Machine-learning estimates, not calculations

| compound | theory | remark | work of separation [J/m²] |
|---|---|---|---|
| P6_3/mmc Mo2GaC(10-10) on R-3m RbHoSe2(10-14) | surrogate r²SCAN+rVV10 | this method failed a lab check: work of separation | 0.72 |
| I4_1/a CaZnF4(001) on I4/mmm Ca2ZnN2(001) | surrogate r²SCAN+rVV10 | - | 0.9 |
| I-42d AgAlSe2(101) on Ibam Ba2ZnSb2(110) | surrogate r²SCAN+rVV10 | - | 0.68 |
| Fddd TiGe2(010) on I4_1md TaP(101) | surrogate r²SCAN+rVV10 | - | 2.61 |
| Fm-3m TbN(100) on P-3m1 CaMg2N2(10-11) | surrogate r²SCAN+rVV10 | - | 1.47 |
| R-3m ScAlCO(01-12) on Pna2_1 ZnGeN2(100) | surrogate r²SCAN+rVV10 | - | 1.59 |
| P2_1/m Nb2Se3(10-1) on P6_3/mmc InSe(0001) | surrogate r²SCAN+rVV10 | this method failed a lab check: work of separation | 0.26 |
| R-3m Y2C(10-14) on P6/mmm ThIr5(10-10) | surrogate r²SCAN+rVV10 | - | 3.55 |
| Pa-3 PdAs2(110) on P2_1/c As2Se3(010) | surrogate r²SCAN+rVV10 | this method failed a lab check: work of separation | 0.53 |
| Pm-3m TiTc(100) on I-42d CuAlTe2(103) | surrogate r²SCAN+rVV10 | this method failed a lab check: work of separation | 2.91 |
| Fm-3m HfC(100) on P-4m2 HgCdTe2(001) [zincblende (100)] | surrogate r²SCAN+rVV10 | this method failed a lab check: work of separation | 0.76 |
| Cmcm Pd3S(110) on Fm-3m TaN(100) | surrogate r²SCAN+rVV10 | - | 2.49 |